crystal; space group; theory; hole effective mass mp* [mₑ]
VScMgO4; No. 163; ML-r²SCAN+U; 10.4